In place of calculations or measurements, all entries below give a machine-learned model's estimate of what the named method would yield. Some random noise has been added.

Applied to the Nb-H pair (Nb_W–Hᵢ) in 2H-tungsten diselenide (P6₃/mmc), ML-DFT-HSE06 gives the pair binding energy for neutral defects (energy cost of separating the pair) as 1.6 eV.
ML-DFT-HSE06 predicts the binding energy (positive if they attract) (between neutral defects) for the vacancy–tellurium complex (V_O–Te_O) in anatase (O2Ti) to be about 0.9 eV.
In the case of a Be_Al-Ru_i pair in rhombohedral lanthanum aluminate, the binding energy (positive if they attract) (between neutral defects) from ML-DFT-HSE06 is 4.1 eV.
For a system consisting of an Au interstitial defect adjacent to Cd incorporated on the In sublattice in zinc-blende indium phosphide, the ML-DFT-HSE06 pairing energy for neutral pair from neutral constituents (positive = bound) is 1.07 eV.
In the case of interstitial Al adjacent to interstitial Cu in rutile O2Sn, the Eb for neutral pair from neutral constituents (positive if bound) from ML-DFT-HSE06 is about -0.07 eV.
The predicted binding energy E<sub>b</sub> (isolated defects minus complex) for neutral defects for the antimony–tungsten complex (Sb<sub>O</sub>–W<sub>i</sub>) in C-type Y<sub>2</sub>O<sub>3</sub>, using ML-DFT-HSE06, is 3.15 eV.
ML-DFT-HSE06 predicts the association energy for neutral pair from neutral constituents (positive means attraction) for C on B's site next to interstitial C in h-BN (P63/mmc) to be 3.0 eV.
Going by ML-DFT-HSE06, the binding energy of the complex (neutral pair from neutral constituents, > 0 is attractive) for an yttrium atom occupying a gallium lattice site next to a manganese interstitial in GaSb should be about 0.7 eV.
Checked the ML-DFT-HSE06 association energy (neutral defects, isolated defects minus complex) for interstitial Au next to interstitial Fe in InGaZnO4 (P2/m, an ordered alloy) and got 1.4 eV.
Question: For the Hfᵢ–Taᵢ complex in zinc-blende ZnS (F4̄3m, no. 216), what is the E_bind (isolated defects minus complex) for neutral defects in ML-DFT-HSE06? Answer: 2.4 eV.
For the Cu-Fe pair (Cu_W–Fe_i) in tungstenite (WS2) (P6_3/mmc, #194), ML-DFT-HSE06 gives the binding energy (positive if they attract) (between neutral defects) as 3.4 eV.
In this work, the binding energy (positive if they attract) (between neutral defects) for Sc on Cd's site next to Y on Cd's site in zinc-blende CdTe (F-43m) at the ML-DFT-HSE06 level is 0.35 eV.
In this work, the binding energy (positive if they attract) (between neutral defects) for the complex formed by an interstitial fluorine atom and hydrogen replacing phosphorus (Fᵢ–H_P) in zincblende gallium phosphide at the ML-DFT-HSE06 level is 3.51 eV.
The ML-DFT-HSE06 binding energy (positive if they attract) (between neutral defects) for a defect pair of interstitial hydrogen and substitutional zinc on the cadmium site in zinc-blende CdTe is 0.6 eV.
For a Cl(O)-B(i) pair in ceria (CeO2) (Fm-3m), ML-DFT-HSE06 gives the E_bind (neutral defects, > 0 is attractive) as 0.39 eV.
As for As on S's site next to C on Zn's site in zinc-blende ZnS (F-43m), the complex binding energy (positive means attraction) for neutral pair from neutral constituents with ML-DFT-HSE06 comes out at 4.1 eV.
For Si on Ge's site next to interstitial Sc in alpha-quartz GeO2 (P3121), the binding energy of the complex (neutral defects, positive if bound) at the ML-DFT-HSE06 level of theory is about 0.7 eV.
For Al on Si's site next to Bi on Si's site in beta-Si3N4 (P63/m), the binding energy (positive if they attract) (between neutral defects) expected from ML-DFT-HSE06 is about 4.8 eV.
